Rough figures, taken from calculations and perturbed at random.

Here the electron SBH shift for the S dopant occupying Ge site 4 in plane 2 of an amorphous Ti0.50Ge0.50 contact to Ge (1 Ti and 4 Ge nearest neighbors, sample 1) is given by approximate r2SCAN (VASP, relaxed) as -0.38 eV.
Evaluating the electron SBH shift for substitutional Se on Si site 3 (1 Ti, 2 Ge and 2 Si neighbors) in plane 2 of the amorphous Ti0.62(Si,Ge)0.38/Si0.5Ge0.5 interface (sample 2) with approximate r2SCAN (Ansatz, on VASP's structure) gives about -0.33 eV.
What does approximate r2SCAN (VASP, relaxed) give for the electron SBH shift of C for Si in the film (site 2, with 3 Ni and 2 Si as neighbours) at a contact of amorphous Ni0.50Si0.50 on Si, sample 3? -0.2 eV.
Question: For As for Ge in the film (site 5, with 5 Ti, 1 Ge and 1 Si as neighbours) at a contact of amorphous Ti0.33(Si,Ge)0.67 on Si0.5Ge0.5, sample 2, what is the electron SBH shift in approximate HSE06+SOC? Answer: about 0.04 eV.
We report the approximate r2SCAN (VASP, relaxed) electron SBH shift for substitutional P on Si site 1 (2 Ge and 2 Si neighbors) in layer 1 of the a-Ti0.33(Si,Ge)0.67/Si0.5Ge0.5 interface (sample 2) as -0.36 eV.
When Sb for Ge in plane 5 (site 1, with 4 Ge as neighbours) at a contact of amorphous Ti0.50Ge0.50 on Ge, sample 1 is treated with approximate r2SCAN (VASP, relaxed, k points: 4, spin orbit: False), the electron SBH shift is -0.8 eV.
Within approximate HSE06+SOC, the electron SBH shift for Sn for Ge in plane 3 (site 4, with 4 Si as neighbours) at a contact of amorphous Ni0.50(Si,Ge)0.50 on Si0.5Ge0.5, sample 2 comes to about -0.07 eV.
At the approximate r2SCAN (VASP, relaxed) level, the electron SBH shift for Se in a void of the film (site 3, with 3 Ti, 3 Ge and 2 Si as neighbours) at a contact of amorphous Ti0.50(Si,Ge)0.50 on Si0.5Ge0.5, sample 5 is 0.07 eV.
Note that the approximate HSE06+SOC electron SBH shift for P substituting for Si in plane 4 (site 1, 4 Si neighbors) at the a-Co0.50Si0.50/Si interface, sample 1 is -0.58 eV.
Approximate HSE06+SOC electron SBH shift for In for Ge in plane 4 (site 3, with 3 Ge and 1 Si as neighbours) at a contact of amorphous Ti0.50(Si,Ge)0.50 on Si0.5Ge0.5, sample 3: 0.5 eV.
Note on Sb for Si in the film (site 8, with 7 Ti and 1 Si as neighbours) at a contact of amorphous Ti0.50Si0.50 on Si, sample 1: electron SBH shift with approximate HSE06+SOC is about 0.05 eV.
If you need the electron SBH shift for the Sn dopant occupying Si site 1 in plane 1 of an amorphous Ti0.50Si0.50 contact to Si (3 Ti and 3 Si nearest neighbors, sample 7), approximate r2SCAN (VASP, relaxed, force limit: 0.04, spin orbit: False) gives about -0.12 eV.
Note on Sb for Si in plane 2 (site 1, with 4 Si as neighbours) at a contact of amorphous Pt0.50Si0.50 on Si, sample 4: electron SBH shift with approximate HSE06+SOC is -0.45 eV.
For the B-doped a-Ti0.50Si0.50/Si contact (wide-cell sample 6, dopant on Si site 5 in plane 2, with 4 Si neighbors), approximate r2SCAN (VASP, unrelaxed) gives the electron SBH shift as 0.2 eV.
Next is C in a void of the film (site 1, with 1 Ti as neighbours) at a contact of amorphous Ti0.50(Si,Ge)0.50 on Si0.5Ge0.5, wide sample 9, where approximate r2SCAN (VASP, relaxed) puts the electron SBH shift at about -0.02 eV.
For the electron SBH shift of a-Ti0.50(Si,Ge)0.50/Si0.5Ge0.5 interface model 4 with Ga_Ge in plane 5 (site 3, first shell of 1 Ge and 3 Si), approximate r2SCAN (VASP, relaxed) yields 0.84 eV.
Modelling the In_Ge defect with 5 Ti, 2 Ge and 2 Si neighbours in amorphous Ti0.50(Si,Ge)0.50 at its contact with the Si0.5Ge0.5 substrate (site 15, wide sample 4) with approximate r2SCAN (Ansatz, on VASP's structure), one finds that the electron SBH shift is 0.11 eV.
Next is the B dopant occupying Si site 3 in plane 1 of an amorphous Ti0.50Si0.50 contact to Si (4 Ti and 2 Si nearest neighbors, sample 14), where approximate HSE06+SOC puts the electron SBH shift at about 0.0 eV.
